Learned estimates of DFT results for real and hypothetical materials

We ran ML-r²SCAN+rVV10 with HSE06 band edges on the Ta2Se/ML MoSi2N4 junction (remark: this method failed a lab check) and found that its electron injection barrier is 0.3 eV.
When the Cd(10-10)/ML GaTe junction is calculated with ML-r²SCAN+rVV10 with HSE06 band edges (remark: this method failed a lab check), the electron injection barrier is 0.5 eV.
When the Ag(100)/ML WS2 junction is calculated with ML-r²SCAN+rVV10 with HSE06 band edges (remark: this method failed a lab check), the electron injection barrier is 0.5 eV.
We ran ML-r²SCAN+rVV10 with HSE06 band edges on the AuAl2(111)/ML MoSe2 junction (remark: this method failed a lab check) and found that its electron injection barrier is 0.6 eV.
We ran ML-r²SCAN+rVV10 with HSE06 band edges on the NiTe2/ML WSe2 junction (remark: this method failed a lab check) and found that its electron injection barrier is 1.1 eV.
When the TiN(110)/ML WS2 junction is calculated with ML-r²SCAN+rVV10 with HSE06 band edges (remark: this method failed a lab check), the electron injection barrier is 0.3 eV.
We ran ML-r²SCAN+rVV10 with HSE06 band edges on the Ag(110)/ML SnS2 junction (remark: this method failed a lab check) and found that its electron injection barrier is 0.1 eV.
When monolayer GaTe on Ga(010) is calculated with ML-r²SCAN+rVV10 with HSE06 band edges (remark: this method failed a lab check), the electron injection barrier is 0.7 eV.